ML-r2SCAN+rVV10 predicts that Pnma CaSnO3(001) on I-4 BAsO4(100) (remark: this method failed a lab check) has a W_sep of 1.75 J m-2.